GaAs/In0.5625Al0.4375As grown on GaSb(001) was studied in ML-HSE06+SOC (remark: this method failed a lab check), where its CBO (In0.5625Al0.4375As − GaAs) equals 0.36 eV.
Within ML-HSE06+SOC, In0.375Al0.5625Ga0.0625P/GaAs grown on In0.25Ga0.75As(001) (remark: this method failed a lab check) is found to have a CBO (GaAs − In0.375Al0.5625Ga0.0625P) of -0.18 eV.